Estimates for ideal, clean interfaces

Q: What does surrogate r2SCAN+rVV10 give for CoAl(110) on a Si₂N₂O(010) substrate (remark: this method failed its lab check)?
A: The ideal work of separation is 2.1 J m⁻².

Q: What does surrogate r2SCAN+rVV10 give for Pmmn Cu₃Sn(100) on a Fm-3m Pt(111) substrate?
A: The ideal work of separation is 4 J m⁻².

Q: What does surrogate r2SCAN+rVV10 give for Fm-3m NdTe(100) on Pm-3m SrHg(100)?
A: The ideal work of separation is 0.9 J m⁻².

Q: What does surrogate r2SCAN+rVV10 give for I4₁/amd YSi₂(103) on a Pm-3m HfIr₃(100) substrate?
A: The ideal work of separation is 5.9 J m⁻².

Q: What does surrogate r2SCAN+rVV10 give for Cmcm Y₃Ge₄(001) on an I4/mcm TlInSe₂(100) substrate (remark: this method failed a lab check: work of separation)?
A: The ideal work of separation is 0.9 J m⁻².

Q: What does surrogate r2SCAN+rVV10 give for I4₁/amd Mo₂N(001) on a Fm-3m K₂SnCl₆(100) substrate (remark: this method failed a lab check: work of separation)?
A: The ideal work of separation is 0.6 J m⁻².

Q: What does surrogate r2SCAN+rVV10 give for P6₃/mmc AlTi₄N₃(0001) on a Pm-3m YbIn(100) substrate?
A: The ideal work of separation is 3.4 J m⁻².

Q: What does surrogate r2SCAN+rVV10 give for Fd-3m Ti₂C(100) on an I4/mmm Ba₃In₂O₆(001) substrate (remark: this method failed a lab check: work of separation)?
A: The ideal work of separation is 2.8 J m⁻².

Q: What does surrogate r2SCAN+rVV10 give for Fm-3m PbTe(100) on an I4/mmm Ba₂SnO₄(001) substrate?
A: The ideal work of separation is 0.5 J m⁻².

Task: estimate the surrogate r2SCAN+rVV10 result for Pm-3m Ba₃SnO(100) on a P4/nmm InBi(001) substrate.
Answer: ideal work of separation 1.2 J m⁻²

Q: What does surrogate r2SCAN+rVV10 give for I4₁/amd ScPO₄(110) on a Fm-3m NaCl(100) substrate?
A: The ideal work of separation is 0.3 J m⁻².

Q: What does surrogate r2SCAN+rVV10 give for P63/m Nb3Te4(10-10) on I41md NbP(001)?
A: The ideal work of separation is 2.5 J m⁻².

Q: What does surrogate r2SCAN+rVV10 give for R-3m Pt₂Te₃(0001) on a Cmcm CrB(010) substrate?
A: The ideal work of separation is 2.1 J m⁻².

Q: What does surrogate r2SCAN+rVV10 give for Fm-3m Cu(100) on a Pm-3m SrHg(100) substrate?
A: The ideal work of separation is 2.1 J m⁻².

Q: What does surrogate r2SCAN+rVV10 give for Re(0001) on a V-ended V₃Si(001) substrate (remark: this method has passed no lab check, and failed one on pairs that react)?
A: The ideal work of separation is 4.9 J m⁻².

Q: What does surrogate r2SCAN+rVV10 give for P6₃/mmc Sm(0001) on a P6₃/mmc Zr₂InN(10-10) substrate?
A: The ideal work of separation is 2 J m⁻².

Q: What does surrogate r2SCAN+rVV10 give for Fm-3m YH₂(111) on a F-43m CdTe(111)A substrate (remark: this method failed a lab check: work of separation)?
A: The ideal work of separation is 0.8 J m⁻².

Task: estimate the surrogate r2SCAN+rVV10 result for Im-3m Nb(111) on a P4/mmm MnIr(110) substrate.
Answer: ideal work of separation 4.4 J m⁻²

Task: estimate the surrogate r2SCAN+rVV10 result for I4₁md NbAs(101) on a P4/nmm TaMoN(001) substrate.
Answer: ideal work of separation 1.5 J m⁻²

Task: estimate the surrogate r2SCAN+rVV10 result for Fddd TiGe2(111) on I4/mmm ZrH2(101).
Answer: ideal work of separation 1.9 J m⁻²

Q: What does surrogate r2SCAN+rVV10 give for Cmcm VB(010) on a Fm-3m PtSn₂(110) substrate?
A: The ideal work of separation is 3 J m⁻².

Q: What does surrogate r2SCAN+rVV10 give for Cd(0001) on Al-ended Nb2AlC(0001) (211 MAX structure) (remark: this method has passed no lab check, and failed one on pairs that react)?
A: The ideal work of separation is 1.8 J m⁻².

Task: estimate the surrogate r2SCAN+rVV10 result for P4/mbm Hf₃Ge₂(110) on an I4/mcm Ta₅Si₃(110) substrate.
Answer: ideal work of separation 4.4 J m⁻²

Task: estimate the surrogate r2SCAN+rVV10 result for C2/m CuAl(11-2) on a Fm-3m CsH(110) substrate (remark: this method failed a lab check: work of separation).
Answer: ideal work of separation 1.1 J m⁻²